Estimates, from a fitted model

Columns: ML-estimated atomic volume [Å³]; ML-estimated formation enthalpy [eV/atom]
Zr3H18C5Se6N2O21 | 11.58, -1.25
LaP3Pd5 | 16.33, -0.83
Pr4In16Co3 | 23.0, -0.39
Ta3Cl5O2 | 19.67, -1.83
Na9As3P8Se28F | 26.3, -0.57
Eu5Ga2P6 | 24.8, -1.19
Na2Tl2In10O17 | 13.58, -1.77
SiAsSe | 24.4, -0.38
thallic sulfide | 25.8, -0.24
LiFe0.47Zn0.53O2 | 9.72, -1.87
H4AsC2S2N3 | 13.74, 0.05
Sr3WS6 | 25.0, -1.65
GaTe2Au | 28.8, -0.28
Cd2H4C4S3V6O4 | 12.11, -0.95
Co0.95Zn0.05Al2O4 | 9.52, -2.90
MgGeP2O8 | 11.25, -2.55
KCo0.5Cu0.5O | 19.18, -1.16
Na7C6Br2NO | 17.94, -0.69
Na2CaZnSiO5 | 12.80, -2.64
Ag2CdGeO4 | 14.60, -1.09
K2TlTiCl6 | 29.1, -1.87
GeNa6SeO8 | 12.73, -1.82
Lu11Pd4 | 25.1, -0.57
Rb2Fe3CuI8 | 35.9, -0.73
GeCuH4NF7 | 10.24, -1.69
Ba3GaHN3 | 20.1, -0.75
CeMn2Si2C | 14.46, -0.53
Ca2OCl2 | 21.1, -3.00
Li2Pr4Cl9O2 | 21.9, -2.86
AlAg3O3 [P21/c] | 14.20, -1.27
Nd2Fe2O2.92Te0.08Se2 | 16.85, -2.23
CsPrP4 | 27.3, -0.84